Surrogate-model predictions

[ML-HSE06 hybrid DFT] rutile TiO2 (P42/mnm), Al on Ti's site next to interstitial Ni: pairing energy (Al_Ti^- + Ni_i^+ -> (Al_Ti-Ni_i)^0, isolated defects minus complex) = 0.3 eV
[surrogate HSE06 hybrid DFT] CaF2 (Fm-3m), interstitial Cl next to interstitial Li: pairing energy (Cl_i^+ + Li_i^+ -> (Cl_i-Li_i)^2+, isolated defects minus complex) = -0.14 eV
[surrogate HSE06 hybrid DFT] beta-Ga2O3 (C2/m), Si on O's site next to interstitial Cu: pairing energy (Fermi level at the host's own trapped hole's level, isolated defects minus complex) = -2.07 eV
[surrogate HSE06 hybrid DFT] ferroelectric orthorhombic hafnia, complex formed by magnesium incorporated on the hafnium sublattice and a vanadium interstitial defect: pairing energy (neutral pair from neutral constituents, isolated defects minus complex) = 6.81 eV
[estimated HSE06 hybrid DFT] monoclinic zirconium dioxide, scandium–carbon defect pair (Sc_Zr–C_i): pairing energy (Sc_Zr^- + C_i^- -> (Sc_Zr-C_i)^2-, isolated defects minus complex) = 0 eV
[ML-HSE06 hybrid DFT] BN (F-43m), Hf on B's site next to Zn on B's site: pairing energy (neutral pair from neutral constituents, isolated defects minus complex) = 4.94 eV
[ML-HSE06 hybrid DFT] HfZrO4 (Pc), Ge on Zr's site next to interstitial H, an ordered alloy: pairing energy (neutral pair from neutral constituents, isolated defects minus complex) = 1.3 eV
[surrogate HSE06 hybrid DFT] quartz (silicon dioxide) (P3221), silver–iodine defect pair (AgSi–IO): pairing energy (neutral pair from neutral constituents, isolated defects minus complex) = 8.21 eV
[ML-estimated HSE06 hybrid DFT] zircon-type hafnium orthosilicate, zirconium–vacancy defect pair (ZrHf–VO): pairing energy (Zr_Hf^- + V_O^0 -> (Zr_Hf-V_O)^-, isolated defects minus complex) = 0.49 eV
[surrogate HSE06 hybrid DFT] molybdenite (molybdenum disulphide) (P63/mmc), tungsten–yttrium defect pair (WMo–YMo): pairing energy (neutral pair from neutral constituents, isolated defects minus complex) = -0.04 eV
[ML-estimated HSE06 hybrid DFT] monoclinic IGZO (InGaZnO4) (P2/m), silicon–titanium defect pair (SiZn–TiGa), ordered alloy: pairing energy (Si_Zn^2+ + Ti_Ga^+ -> (Si_Zn-Ti_Ga)^3+, isolated defects minus complex) = -0.51 eV
[ML-HSE06 hybrid DFT] 4H-silicon carbide, complex formed by vanadium incorporated on the silicon sublattice and a beryllium interstitial defect: pairing energy (p-type limit, EF = Ev, isolated defects minus complex) = -0.16 eV